SrGa4(101) contact on magnesium cyanamide (11-20) by ML-r²SCAN+rVV10 with HSE06 band edges (remark: this method failed a lab check) → Schottky barrier to the conduction band 2.0 eV
tantalum(100) contact on Te2SO7(010) by ML-r²SCAN+rVV10 with HSE06 band edges (remark: this method failed a lab check) → Schottky barrier to the conduction band 2.4 eV
ruthenium diboride (110) contact on strontium selenide (100) by ML-r²SCAN+rVV10 with HSE06 band edges (remark: this method failed a lab check) → Schottky barrier to the conduction band 1.3 eV
tantalum disulfide (0001) contact on hexagonal boron nitride (0001) by ML-r²SCAN+rVV10 with HSE06 band edges (remark: this method failed a lab check) → Schottky barrier to the conduction band 4.5 eV
silver(100) contact on barium germanate (001), lattice match 2 by ML-r²SCAN+rVV10 with HSE06 band edges (remark: this method failed a lab check) → Schottky barrier to the conduction band 1.6 eV
Fm-3m Pt(111) on P63/mmc Li3As(10-10) by ML-r²SCAN+rVV10 with HSE06 band edges (remark: this method failed a lab check) → Schottky barrier to the conduction band 0.2 eV
Nb2AlC(0001) contact on InGaP2(112) [zincblende (110)] by ML-r²SCAN+rVV10 with HSE06 band edges (remark: this method failed a lab check) → Schottky barrier to the conduction band 0.6 eV
Ir2Si(010) contact on Bi2TeO5(100) by ML-r²SCAN+rVV10 with HSE06 band edges (remark: this method failed a lab check) → Schottky barrier to the conduction band 1.2 eV
ScNi2(110) contact on iron diarsenide (010) by ML-r²SCAN+rVV10 with HSE06 band edges (remark: this method failed a lab check) → Schottky barrier to the conduction band 0.4 eV
palladium monosilicide (111) contact on HgCdTe2(001) [zincblende (100)] by ML-r²SCAN+rVV10 with HSE06 band edges (remark: this method failed a lab check) → Schottky barrier to the conduction band -0.2 eV
P-3m1 TiSe2(0001) on R-3m BaTiF6(11-20) by ML-r²SCAN+rVV10 with HSE06 band edges (remark: this method failed a lab check) → Schottky barrier to the conduction band 1.6 eV
MnIr(110) contact on barium stannate (100) by ML-r²SCAN+rVV10 with HSE06 band edges (remark: this method failed a lab check) → Schottky barrier to the conduction band -0.3 eV
Ti2GaN(0001) contact on titanium nickel tin (110) by ML-r²SCAN+rVV10 with HSE06 band edges (remark: this method failed a lab check) → Schottky barrier to the conduction band 0.0 eV
platinum monogermanide (011) contact on indium monoselenide (0001) (P63/mmc) by ML-r²SCAN+rVV10 with HSE06 band edges (remark: this method failed a lab check) → Schottky barrier to the conduction band -0.1 eV
copper(100) contact on titanium dioxide (101) (I41/amd) by ML-r²SCAN+rVV10 with HSE06 band edges (remark: this method failed a lab check) → Schottky barrier to the conduction band 0.1 eV
dimolybdenum carbide (010) contact on boron phosphide (100) by ML-r²SCAN+rVV10 with HSE06 band edges (remark: this method failed a lab check) → Schottky barrier to the conduction band 1.2 eV
tantalum disilicide (10-10) contact on calcium zirconate (010), lattice match 2 by ML-r²SCAN+rVV10 with HSE06 band edges (remark: this method failed a lab check) → Schottky barrier to the conduction band 1.6 eV
copper(111) contact on TlPrS2(0001) (R-3m) by ML-r²SCAN+rVV10 with HSE06 band edges (remark: this method failed a lab check; 4f levels left out) → Schottky barrier to the conduction band 1.0 eV
Pm-3m NbIr3(100) on Fm-3m MgS(100) by ML-r²SCAN+rVV10 with HSE06 band edges (remark: this method failed a lab check) → Schottky barrier to the conduction band 0.8 eV
triiron aluminide (110) contact on potassium sulfide (111) by ML-r²SCAN+rVV10 with HSE06 band edges (remark: this method failed a lab check) → Schottky barrier to the conduction band 2.2 eV
ditungsten boride (001) contact on lanthanum oxyselenide (0001) by ML-r²SCAN+rVV10 with HSE06 band edges (remark: this method failed a lab check) → Schottky barrier to the conduction band 0.9 eV
Cr5B3(112) contact on IGZO(11-20) by ML-r²SCAN+rVV10 with HSE06 band edges (remark: this method failed a lab check) → Schottky barrier to the conduction band 0.0 eV
titanium(10-10) contact on silica(001) (P41212) by ML-r²SCAN+rVV10 with HSE06 band edges (remark: this method failed a lab check) → Schottky barrier to the conduction band 2.5 eV
MnIr(110) contact on strontium metavanadate (100) by ML-r²SCAN+rVV10 with HSE06 band edges (remark: this method failed a lab check) → Schottky barrier to the conduction band 0.5 eV